Estimated by a model fitted to DFT

We ran surrogate r²SCAN+rVV10 on Nb2C(0001) with a Pb(111) overlayer (remark: this method has passed no lab check, and failed one on pairs that react) and found that its W_sep is 2.65 J/m2.
We ran surrogate r²SCAN+rVV10 on P42/nmc HgI2(001) on C2/m HgCdO2(010) and found that its W_sep is 0.34 J/m2.
We ran surrogate r²SCAN+rVV10 on rhombohedral HgIn(01-12) on top of tetragonal Mo3B2(100) and found that its W_sep is 2.56 J/m2.
When F-43m CuCl(111)A on I4/mmm Bi2O2Se(101) is calculated with surrogate r²SCAN+rVV10, the W_sep is 0.42 J/m2.
When rhombohedral Ni3S2(10-11) on top of cubic PbS(110) is calculated with surrogate r²SCAN+rVV10 (remark: this method failed a lab check: work of separation), the W_sep is 1.04 J/m2.
We ran surrogate r²SCAN+rVV10 on cubic CoAl(100) on top of cubic CaSe(100) (remark: this method failed a lab check: work of separation) and found that its W_sep is 2.09 J/m2.
We ran surrogate r²SCAN+rVV10 on hexagonal V2AlC(0001) on top of rhombohedral YI3(0001) (remark: this method failed a lab check: work of separation) and found that its W_sep is 0.8 J/m2.
When monoclinic Nb6C5(021) on top of cubic CoGa(110) is calculated with surrogate r²SCAN+rVV10, the W_sep is 2.81 J/m2.
We ran surrogate r²SCAN+rVV10 on α-Al(100) on top of perovskite NdRhO3(001) (remark: this method failed a lab check: work of separation) and found that its W_sep is 3.25 J/m2.
When NaCl-type NdS(100) on top of cubic PrN(100) is calculated with surrogate r²SCAN+rVV10 (remark: this method failed a lab check: work of separation), the W_sep is 0.95 J/m2.
When orthorhombic Ni3B(001) on top of γ′-Cu3Al(100) is calculated with surrogate r²SCAN+rVV10, the W_sep is 3.91 J/m2.
When Pnma Nb2C(100) on I-42d MgGeP2(110) is calculated with surrogate r²SCAN+rVV10 (remark: this method failed a lab check: work of separation), the W_sep is 2.63 J/m2.
We ran surrogate r²SCAN+rVV10 on PbFCl-type NdSF(001) on top of rhombohedral MoS2(0001) and found that its W_sep is 0.31 J/m2.
We ran surrogate r²SCAN+rVV10 on cubic PdCu3(111) on top of rhombohedral LaAlO3(10-11) (remark: this method failed a lab check: work of separation) and found that its W_sep is 1.08 J/m2.
We ran surrogate r²SCAN+rVV10 on Cu3Au(111) on LaAlO3(10−10) (rhombohedral perovskite structure) (remark: this method failed a lab check: a work of adhesion's change between two substrates) and found that its W_sep is 0.88 J/m2.
When zinc blende-type SiC(110) with a Ba(110) overlayer is calculated with surrogate r²SCAN+rVV10 (remark: this method failed its lab check), the W_sep is 2.03 J/m2.
We ran surrogate r²SCAN+rVV10 on AlB2-type YSi2(10-11) on top of perovskite YScO3(100) (remark: this method failed a lab check: work of separation) and found that its W_sep is 1.39 J/m2.
We ran surrogate r²SCAN+rVV10 on L12 VIr3(100) on top of fcc Cu(111) and found that its W_sep is 4.36 J/m2.
When rhombohedral Zr3O(11-23) on top of tetragonal CuAu(101) is calculated with surrogate r²SCAN+rVV10, the W_sep is 3.41 J/m2.
We ran surrogate r²SCAN+rVV10 on rhombohedral MgCO3(10-14) on top of monoclinic CaGa4O7(20-1) and found that its W_sep is 0.65 J/m2.
We ran surrogate r²SCAN+rVV10 on AlB2-type YbSi2(10-11) on top of chalcopyrite CuInTe2(110) (remark: this method failed a lab check: work of separation) and found that its W_sep is 0.87 J/m2.
When A15 Nb3Te(100) on top of cubic ZrB12(100) is calculated with surrogate r²SCAN+rVV10, the W_sep is 4.95 J/m2.
We ran surrogate r²SCAN+rVV10 on tetragonal NbPd3(112) on top of cubic CdF2(110) (remark: this method failed a lab check: work of separation) and found that its W_sep is 1.77 J/m2.
When L10 NbIr(101) on top of face-centered cubic Ag(110) is calculated with surrogate r²SCAN+rVV10, the W_sep is 2.53 J/m2.
We ran surrogate r²SCAN+rVV10 on Pm-3m ScRh3(100) on Fm-3m SrSe(100) (remark: this method failed a lab check: work of separation) and found that its W_sep is 1.51 J/m2.
We ran surrogate r²SCAN+rVV10 on L12 NbRh3(111) on top of orthorhombic LaGaO3(110) (remark: this method failed a lab check: work of separation) and found that its W_sep is 1.94 J/m2.
We ran surrogate r²SCAN+rVV10 on La(111) on MgO(110) (rock salt structure) (remark: this method failed a lab check: a work of adhesion's change between two substrates) and found that its W_sep is 1.96 J/m2.
We ran surrogate r²SCAN+rVV10 on P63/mmc Hf(10-11) on Fd-3m Fe3O4(110) and found that its W_sep is 3.67 J/m2.
We ran surrogate r²SCAN+rVV10 on cubic FeNi3(111) on top of cubic LaPt2(111) and found that its W_sep is 3.15 J/m2.
When F-43m AlSb(100) on P42/mnm MgF2(100) is calculated with surrogate r²SCAN+rVV10, the W_sep is 0.38 J/m2.
We ran surrogate r²SCAN+rVV10 on Si-terminated Mo3Si(110) with an Ir(001) overlayer (remark: this method has passed no lab check, and failed one on pairs that react) and found that its W_sep is 5.15 J/m2.
When Pnnm PtGe2(010) on P63/mmc WSe2(0001) is calculated with surrogate r²SCAN+rVV10 (remark: this method failed a lab check: work of separation), the W_sep is 0.36 J/m2.